NaBaSr<sub>4</sub>GeSe<sub>5</sub> [Amm2, No. 38] by ML-DFT (r2SCAN) -> electronic permittivity by r2SCAN 5.3
C<sub>14</sub>H<sub>16</sub>N<sub>2</sub>S<sub>2</sub> [P2<sub>1</sub>/c, No. 14] by ML-DFT (r2SCAN) -> electronic permittivity by r2SCAN 3.1
Ti<sub>9</sub>GeO<sub>20</sub> [C2/m, No. 12] by ML-DFT (r2SCAN) -> electronic permittivity 6.4
LiCN<sub>2</sub>H [Pbcm, No. 57] by ML-hybrid DFT (HSE06) -> electronic permittivity 2.7
LiAg<sub>7</sub>Pb<sub>4</sub>O<sub>12</sub> [Cm, No. 8] by ML-DFT (r2SCAN) -> electronic permittivity 7.7
Cd<sub>2</sub>TeS [R3m, No. 160] by ML-hybrid DFT (HSE06) -> electronic permittivity 6.3
Sr<sub>4</sub>SnO<sub>6</sub> [C2/c, No. 15] by ML-hybrid DFT (HSE06) -> electronic permittivity 3.4
DyLu<sub>7</sub>Ge<sub>4</sub>O<sub>20</sub> [P31m, No. 157] by ML-hybrid DFT (HSE06) -> electronic permittivity 3.5
BaSnSeS [P2<sub>1</sub>/c, No. 14] by ML-DFT (r2SCAN) -> electronic permittivity by r2SCAN 7.1
GaSb3(PO4)6 [R3] by ML-DFT (r2SCAN) -> electronic permittivity 2.8
Mn(NO<sub>3</sub>)<sub>2</sub> [P2<sub>1</sub>/c, No. 14] by ML-hybrid DFT (HSE06) -> electronic permittivity 2.9
ZnCN<sub>2</sub> [I-4m2, No. 119] by ML-DFT (r2SCAN) -> electronic permittivity by r2SCAN 3.6
InAs<sub>3</sub>O<sub>9</sub> [P2<sub>1</sub>, No. 4] by ML-DFT (r2SCAN) -> electronic permittivity 2.9
Cs<sub>4</sub>IrO<sub>4</sub> [C2/m, No. 12] by ML-HSE06, on the structure from r2SCANh -> electronic permittivity in HSE06 3.5
Ba<sub>2</sub>La<sub>2</sub>MgTi<sub>4</sub>SeO<sub>13</sub> [P1, No. 1] by ML-hybrid DFT (HSE06) -> electronic permittivity 5.0
LiPaUO6 [P3112] by ML-DFT (r2SCAN) -> electronic permittivity by r2SCAN 5.4
Ca3BeSi3TeO13 [I-4] by ML-DFT (r2SCAN) -> electronic permittivity 3.0
ScAsSe<sub>3</sub> [R-3, No. 148] by ML-hybrid DFT (HSE06) -> electronic permittivity 10
Mg<sub>2</sub>Mn<sub>3</sub>O<sub>8</sub> [C2/m, No. 12] by ML-hybrid DFT (HSE06) -> electronic permittivity 5.0
KNaMgZnO<sub>3</sub> [P-1, No. 2] by ML-DFT (r2SCAN) -> electronic permittivity by r2SCAN 3.0
LiSrInN<sub>2</sub> [P2<sub>1</sub>/c, No. 14] by ML-DFT (r2SCAN) -> electronic permittivity by r2SCAN 6.3
Pa2O2Se2S [R-3m] by ML-r2SCANh -> electronic permittivity 10
BaGeSi [Pnma, No. 62] by ML-DFT (r2SCAN) -> electronic permittivity by r2SCAN 11
LiAl<sub>4</sub>O<sub>5</sub>(OH)<sub>3</sub> [P2<sub>1</sub>/m, No. 11] by ML-DFT (r2SCAN) -> electronic permittivity by r2SCAN 2.9